Surrogate-model predictions

crystal & space group & system & method & remark & result \\
\hline
C & Fd-3m & O on C's site next to interstitial Mn & surrogate HSE06 & shallow levels aren't counted & acceptor ionization energy (1-/0) 3.78 eV \\
cuprite Cu$_2$O & - & migration of the vanadium interstitial, q=+1 & ML-estimated HSE06 & - & migration barrier 0.8 eV \\
4H-SiC & P63mc & Sc on Si's site next to interstitial Cu & ML-estimated HSE06 & - & association energy (isolated defects minus complex) for Fermi level in the middle of the gap 1.05 eV \\
bixbyite In$_2$O$_3$ & - & migration of the titanium interstitial, q=+3 & surrogate r2SCAN & - & migration barrier 1.45 eV \\
polar orthorhombic HfO$_2$ & - & diffusion of hafnium-site yttrium via hafnium vacancies, q=-5 & ML-estimated HSE06 & - & migration barrier 2.91 eV \\
ordered Hf$_{0.5}$Zr$_{0.5}$O$_2$ & Pc & substitutional phosphorus impurity at the oxygen site next to a missing zirconium atom, ordered alloy phase & ML-estimated HSE06 & - & association energy (isolated defects minus complex) for Fermi level at the host's own trapped hole's level 5.02 eV \\
zinc-blende CdTe & - & substitutional fluorine impurity at the tellurium site next to a substitutional phosphorus impurity at the cadmium site & estimated HSE06 & shallow levels aren't counted & (0/2+) defect level above the top of the valence band 0.94 eV \\
HfSiO4 & I41/amd & Sc on Hf's site next to interstitial Ni & ML-predicted HSE06 & shallow levels aren't counted & (3-/1-) defect level above the top of the valence band 6.95 eV \\
anatase TiO2 & I41/amd & vacancy of Ti next to interstitial Li & estimated HSE06 & - & association energy (isolated defects minus complex) for (v$_{Ti}$-Li$_{i}$) (q = +1) from v$_{Ti}$ (q = 0) + Li$_{i}$ (q = +1) 0.73 eV \\
α-quartz SiO2 & P3221 & Ba on Si's site next to Zr on Si's site & surrogate HSE06 & shallow levels aren't counted & (1+/2+) defect level above the top of the valence band 0.52 eV \\
BN & F$\bar{4}$3m & substitutional iron impurity at the boron site next to an oxygen interstitial & estimated HSE06 & - & association energy (isolated defects minus complex) for (Fe$_{B}$-O$_{i}$) (q = -3) from Fe$_{B}$ (q = -1) + O$_{i}$ (q = -2) 0.36 eV \\
zircon-type ZrSiO$_4$ & - & substitutional aluminum impurity at the zirconium site next to a substitutional arsenic impurity at the oxygen site & ML-estimated HSE06 & shallow levels aren't counted & acceptor ionization energy (1-/0) 3.22 eV \\